{"compound": "Tl3Sc3PaS8", "space_group": "R-3m", "method": "ML-HSE06", "estimated band gap [eV]": 1.39}
{"compound": "RuS2", "space_group": "Cm", "method": "ML-GW (G0W0@r²SCAN)", "estimated band gap [eV]": 1.10}
{"compound": "LiZrTiFeO6", "space_group": "Pbcm", "method": "ML-HSE06", "estimated band gap [eV]": 3.57}
{"compound": "Sr2Rh3PdGa4", "space_group": "P-4m2", "method": "ML-HSE06", "estimated band gap [eV]": 0.00}
{"compound": "NaNpPSb", "space_group": "P4/nmm", "method": "ML-HSE06", "estimated band gap [eV]": 0.00}
{"compound": "Pb15Hf16NbO48", "space_group": "P1", "method": "ML-HSE06", "estimated band gap [eV]": 1.61}
{"compound": "TiC", "space_group": "F-43m", "method": "ML-HSE06", "estimated band gap [eV]": 1.61}
{"compound": "Ca3La2Mn3ZnNi7P9", "space_group": "C2", "method": "ML-HSE06", "estimated band gap [eV]": 0.00}
{"compound": "Sr2CuSe3", "space_group": "P21/c", "method": "ML-HSE06", "estimated band gap [eV]": 0.68}
{"compound": "SrAgCl6", "space_group": "C2/m", "method": "ML-HSE06", "estimated band gap [eV]": 1.01}
{"compound": "RuIn26P27", "space_group": "F-43m", "method": "ML-HSE06", "estimated band gap [eV]": 0.73}
{"compound": "MnFe2Pt3C3", "space_group": "Pbca", "method": "ML-HSE06", "estimated band gap [eV]": 0.00}